Approximate values from a learned model for known or invented materials

Compound & Symmetry & System & Method & E_vac − E_VBM [eV] \\
\hline
BaCa2Ge3O9 & P-1 & (010) surface, from the bulk band edges & ML-DFT (r2SCAN) & 6.68 \\